Estimates for ideal, clean interfaces

orthorhombic BaTiO3(010) on orthorhombic Bi2Al4O9(010) was studied in estimated r2SCAN+rVV10, where its work of separation per unit area equals 0.7 J m-2.
cubic Tl2PtCl6(111) on SiO2(001) (I-42d) was studied in estimated r2SCAN+rVV10, where its work of separation per unit area equals 0.6 J m-2.